Machine-learning estimates, not calculations

monoclinic HfO2 [P21/c], P on Hf's site next to Sc on Hf's site
functional: ML-HSE
remark: shallow levels aren't counted
trap level Et − Ev (2−/4−): 5.27 eV

α-quartz SiO₂, Mg–vacancy complex (Mg(Si)–Vac(Si))
functional: ML-predicted HSE
remark: shallow levels aren't counted
trap level Et − Ev (2−/4−): 5.88 eV

4H-SiC [P6₃mc], Mo–Re complex (Mo(C)–Re(C))
functional: ML-HSE
remark: shallow levels aren't counted
trap level Et − Ev (5+/4+): 0.41 eV

theta-Al₂O₃ [C2/m], Se–Mn complex (Se(O)–Mnᵢ)
functional: ML-HSE
remark: shallow levels aren't counted
trap level Et − Ev (+/0): 4.37 eV